# Properties predicted by machine learning for known or invented materials (not simulated directly)

ML-hybrid DFT (HSE06) run on La10Sc2Ga3Co5O30 (space group P21/c) finished: reflectance below the gap = 0.147
ML-r2SCAN and r2SCAN+rVV10 run on monoclinic ScAuS2 (space group P2/c) finished: reflectance below the gap = 0.224
ML-hybrid DFT (HSE06) run on tetragonal La3Ba5F19 (space group I4/m) finished: reflectance below the gap = 0.0444
ML-DFT (r2SCAN) run on triclinic Zn3Ge2B6H12O22 (space group P1) finished: reflectance below the gap = 0.0538
ML-hybrid DFT (HSE06) run on LiNbO3 (space group Pnma) finished: reflectance below the gap = 0.144
ML-r2SCAN and r2SCAN+rVV10 run on orthorhombic ZnBaSiS4 (space group Fdd2) finished: reflectance below the gap = 0.128
ML-DFT (r2SCAN) run on LaSc2Al3In6C9 (space group P63/mmc) finished: reflectance below the gap = 0.285
ML-hybrid DFT (HSE06) run on cubic Mn2Sb7Br (space group P2_13) finished: reflectance below the gap = 0.353
ML-hybrid DFT (HSE06) run on triclinic SrNiCrP2O8 (space group P-1) finished: reflectance below the gap = 0.072
ML-hybrid DFT (HSE06) run on orthorhombic SrB2S6 (space group Cmce) finished: reflectance below the gap = 0.135
ML-r2SCAN+U and HSE06 run on ZnPtO3 (space group C2/c) finished: reflectance below the gap = 0.168
ML-r2SCAN and HSE06 run on rhombohedral CsIF6 (space group R-3) finished: reflectance below the gap = 0.0415
ML-hybrid DFT (HSE06) run on BaPtMoO6 (space group P312) finished: reflectance below the gap = 0.140
ML-DFT (r2SCAN) run on monoclinic YPN2 (space group C2/c) finished: reflectance below the gap = 0.175
ML-r2SCAN+U and HSE06 run on cubic TiMnBa2O6 (space group Fm-3m) finished: reflectance below the gap = 0.185
ML-DFT (r2SCAN) run on monoclinic Mg7Ge9O24 (space group P2) finished: reflectance below the gap = 0.090
ML-hybrid DFT (HSE06) run on La2Be2TiO7 (space group P21) finished: reflectance below the gap = 0.106
ML-hybrid DFT (HSE06) run on MgN2 (space group I4122) finished: reflectance below the gap = 0.107
ML-hybrid DFT (HSE06) run on CaY2TiO6 (space group R3) finished: reflectance below the gap = 0.108
ML-r2SCAN and r2SCAN+rVV10 run on monoclinic AuRbF4 (space group C2/c) finished: reflectance below the gap = 0.0443
ML-hybrid DFT (HSE06) run on monoclinic Ca3TiN9 (space group Cc) finished: reflectance below the gap = 0.170
ML-hybrid DFT (HSE06) run on triclinic Ca2B2O5 (space group P-1) finished: reflectance below the gap = 0.0587
ML-r2SCAN and r2SCAN+rVV10 run on tetragonal Be4SrBaN4 (space group P4/mbm) finished: reflectance below the gap = 0.144
ML-hybrid DFT (HSE06) run on orthorhombic C4H8Cl3CoN (space group Cmc2_1) finished: reflectance below the gap = 0.0573
ML-DFT (r2SCAN) run on monoclinic Cu3P11 (space group Cm) finished: reflectance below the gap = 0.314
ML-r2SCAN and r2SCAN+rVV10 run on trigonal Ta3As18O3F11 (space group P-3m1) finished: reflectance below the gap = 0.180
ML-hybrid DFT (HSE06) run on MgScCl5 (space group Imm2) finished: reflectance below the gap = 0.0660
ML-hybrid DFT (HSE06) run on Ca3SeO6 (space group C2/c) finished: reflectance below the gap = 0.087
ML-DFT (r2SCAN) run on triclinic In2Ce3Li6Cs3As9 (space group P-1) finished: reflectance below the gap = 0.272
ML-r2SCAN+U and HSE06 run on monoclinic Ba2FeP2O8 (space group P2_1/c) finished: reflectance below the gap = 0.0639
ML-PBEsol+U run on AgAlF5 (space group C2/c) finished: reflectance below the gap = 0.0646
ML-hybrid DFT (HSE06) run on cubic double perovskite MnSr2TeO6 finished: reflectance below the gap = 0.102